Estimates, from a fitted model

# ML-estimated shear modulus [GPa]; ML-estimated atomic volume [Å³]; ML-estimated thermal conductivity [W/(m K)]
Dy0.6Er0.4 is 25 31.0 8.5
Ti3Al0.9Mn0.2C1.8 is 120 12.80 23.8
VGeNi2 is 44 12.12 10.1
Bi0.29Sb0.71 is 19 32.0 10.5
Ni2Ge2Se5S5 is 22 21.3 2.72
Nd3CoSe6 is 31 24.0 1.07
SiC1.017Ge0.0015B0.0135 is 180 10.35 184
SrCuSi2O6 is 41 12.89 3.29